These calculated values have been blurred a little, so none is exact

## baddeleyite-type HfO2, F-for-O substitution next to a Nb-for-Hf substitution (FO–NbHf)
approximate HSE results
complex binding energy ((F(O)-Nb(Hf))^•• from F(O)^• + Nb(Hf)^•, energy cost of separating the pair): -0.36 eV

## SiC in #216, interstitial Mo (Mo(i)) diffusion, 3C, q=+1, unpaired electrons: 1
approximate r²SCAN results
three-dimensional migration energy: 1.41 eV